Rough figures, taken from calculations and perturbed at random

- orthorhombic Si2N2O, diffusion of interstitial hydrogen, q=+1: approximate DFT-HSE06 migration barrier along [0 0 1] 1.75 eV
- CdTe (F-43m), Cl migration by the interstitial mechanism, zinc-blende, charge +1: approximate DFT-r2SCAN 3D migration energy barrier Em 0.64 eV
- rutile GeO2, diffusion of interstitial hydrogen, q=+1: approximate DFT-r2SCAN migration barrier along [0 0 1] 0.71 eV
- TiN (Fm-3m), O migration by the vacancy mechanism, rock-salt, on N's site, paired with a vacancy of N: approximate DFT-r2SCAN 3D migration energy barrier Em 3.3 eV
- zinc blende ZnTe, diffusion of interstitial germanium, q=0: approximate DFT-r2SCAN (remark: The lowest form's or the saddle's largest moves, in the smaller cell and then in HSE06, add up to over 0.8 Å, so HSE06's value is less sure) 3D migration energy barrier Em 0.25 eV
- AlN (P63mc), Be migration by the vacancy mechanism, wurtzite, on Al's site, paired with a vacancy of Al, charge -4: approximate DFT-r2SCAN (remark: The guest and the vacancy have formal charges of one sign, so they may repel, and be kept together only by the definition) migration barrier within the (0 0 1) plane 1.36 eV
- InGaZnO4 (P2/m), Li migration by the interstitial mechanism, ordered crystalline, charge +1: approximate DFT-HSE06 migration barrier along [0 1 0] 0.1 eV
- 3C-SiC, diffusion of interstitial tantalum, q=+4, unpaired electrons: 1: approximate DFT-HSE06 3D migration energy barrier Em 3.02 eV
- hcp Ti, vacancy-mediated copper diffusion on the titanium sublattice: approximate DFT-r2SCAN migration barrier within the (0 0 1) plane 1.29 eV
- bixbyite Sc2O3, diffusion of interstitial phosphorus, q=+5: approximate DFT-r2SCAN (remark: r2SCAN's barrier changed by -0.66 eV from the smaller supercell to the larger, so it may not be converged in the cell's size) 3D migration energy barrier Em 2.32 eV
- zinc blende GaSb, diffusion of interstitial sulfur, q=0: approximate DFT-r2SCAN (remark: The final single points moved r2SCAN's barrier by -0.23 eV, so it depends on the k-points, or on which electronic state a run finds) 3D migration energy barrier Em 1.13 eV
- ZrSiO4 (I41/amd), Na migration by the interstitial mechanism, zircon-type, charge +1: approximate DFT-HSE06 migration barrier along [0 0 1] 0.1 eV
- θ-Al2O3, vacancy-mediated scandium diffusion on the aluminum sublattice, q=-3: approximate DFT-HSE06 migration barrier along [0 1 0] 2.26 eV
- rock salt MgO, diffusion of interstitial lithium, q=+1: approximate DFT-HSE06 3D migration energy barrier Em 1.28 eV
- orthorhombic YF3, diffusion of interstitial sodium, q=+1: approximate DFT-HSE06 migration barrier along [0 1 0] 0.6 eV
- La2O3 (P-3m1), Sb migration by the interstitial mechanism, hexagonal, charge +5: approximate DFT-HSE06 migration barrier within the (0 0 1) plane 2.28 eV
- fcc Au, vacancy-mediated rhenium diffusion on the gold sublattice: approximate DFT-r2SCAN 3D migration energy barrier Em 1.34 eV
- rhombohedral LiTaO3, vacancy-mediated fluorine diffusion on the oxygen sublattice, q=+3: approximate DFT-r2SCAN (remark: The guest and the vacancy have formal charges of one sign, so they may repel, and be kept together only by the definition) 3D migration energy barrier Em 1.18 eV
- zinc blende GaP, diffusion of interstitial silicon, q=0: approximate DFT-r2SCAN 3D migration energy barrier Em 1.39 eV
- HfO2 (Pca21), Ag migration by the interstitial mechanism, polar orthorhombic, charge 0, unpaired electrons: 1: approximate DFT-r2SCAN migration barrier along [0 0 1] 1.42 eV
- zinc blende BAs, vacancy-mediated calcium diffusion on the boron sublattice, q=-4: approximate DFT-r2SCAN (remark: The guest and the vacancy have formal charges of one sign, so they may repel, and be kept together only by the definition; The r2SCAN search in 216 sites also met a path whose top is at only about 3.2 eV) 3D migration energy barrier Em 4.11 eV
- W (Im-3m), F migration by the interstitial mechanism, bcc: approximate DFT-r2SCAN 3D migration energy barrier Em 0.67 eV
- fcc Cu, diffusion of interstitial helium: approximate DFT-r2SCAN 3D migration energy barrier Em 0.08 eV
- hexagonal BN, diffusion of interstitial copper, q=+1: approximate DFT-HSE06 (remark: The lowest form's or the saddle's largest moves, in the smaller cell and then in HSE06, add up to over 0.8 Å, so HSE06's value is less sure) migration barrier within the (0 0 1) plane 0.72 eV